1. C14H12ClIN2O4 [#2], (121) surface, from the bulk band edges: ML-hybrid DFT (HSE06) IP 6.2 eV
2. PdPb2Te [R-3m], (0001) surface: ML-r2SCAN+rVV10 electron work function 4.6 eV
3. Hf-Al-O-N glass (cation ratio Hf:Al = 88:12, N/(N+O) = 0.43): ML-r2SCAN+rVV10 (remark: a learned potential made the glass) mass density 9.5 g/cm^3
4. Sc5AlGa2Si3O18 [P212121]: ML-DFT (r2SCAN) ΔE_f -3.3 eV per atom
5. alpha-ZrNBr: ML-r2SCAN+rVV10 (remark: without LO-TO splitting) highest phonon wavenumber at q = 0 (without LO–TO splitting) 650 cm^-1
6. zinc-blende AlN, Co-for-Al substitution, optimal growth conditions for forming the defect: ML-r2SCAN with HSE06 band edges (remark: further charges may be stable) defect formation energy at mid-gap 2.4 eV
7. Li4Ge5O12 [#2]: ML-BEEF-vdW predicted energy band gap 3.1 eV
8. InAs0.625P0.375–In0.875Ga0.125P heterointerface grown on InP(001): ML-HSE06 + SOC (remark: this method failed a lab check) CBO (In0.875Ga0.125P − InAs0.625P0.375) 0.3 eV
9. Sm2Cl2(GeN2) [#164], (10-10) surface, from the bulk band edges: ML-DFT (r2SCAN) (remark: 4f levels left out) IP 4.4 eV
10. tetragonal ZnF2(110) contacted by orthorhombic PtSi(100): ML-r2SCAN+rVV10 with HSE06 band edges (remark: this method failed a lab check) Schottky barrier Φ_n 1.4 eV
11. CuAl5TeS7 [#164]: ML-r2SCAN+rVV10 (remark: without LO-TO splitting) highest phonon wavenumber at q = 0 (without LO–TO splitting) 510 cm^-1
12. SnBi4Sb2Se5 [#2], Ag at an interstitial site: an ML model of the study of a defect (r2SCAN+rVV10, against HSE06's band edges) (remark: further charges may be stable) formation energy of the defect with the Fermi level at mid-gap, under growth conditions that favour it 0.4 eV
13. CsAgPtF6 [#2]: ML-DFT (r2SCAN) bulk modulus K 29 GPa
14. Na2Si4O9 [#12]: ML-r2SCANh static ε_r 6.1
15. Zr2TeI2 [#8], (201) surface: ML-r2SCAN+rVV10 specific surface energy 0.3 J/m^2
16. Ag2P3 [#12]: ML-DFT (r2SCAN) (remark: without LO-TO splitting) highest phonon wavenumber at q = 0 (without LO–TO splitting) 470 cm^-1
17. MgGa2Te4 [P321]: ML-hybrid DFT (HSE06) predicted energy band gap 1.3 eV
18. Na2BiSbSe4 [#14]: ML-DFT (r2SCAN) (remark: without LO-TO splitting) highest phonon wavenumber at q = 0 (without LO–TO splitting) 196 cm^-1
19. ThTi2N [#65], (100) surface: an ML model of the study of adsorption in HSE06+D4 (starting from r2SCAN's structures) O adsorption energy (HSE06+D4) -3.5 eV
20. 1L-WSSe (Se side down)/Au(111) interface: ML-r2SCAN+rVV10 unrelaxed work of adhesion 0.6 J/m^2
21. AuGa15Bi8P8 [#5], (201) surface: ML-r2SCAN+rVV10 specific surface energy 0.7 J/m^2
22. bilayer MgAsSe3: ML-r2SCAN+rVV10 (remark: this method failed a lab check) work of adhesion (W_ad) 0.24 J/m^2
23. Cu alloyed with Hg (T = 450 K): ML-DFT (r2SCAN) grain boundary segregation free energy -0.5 eV
24. Mg3ScMn18Pd8Au6 [#139], (110) surface: ML-RPBE CO adsorption energy (RPBE) -1.0 eV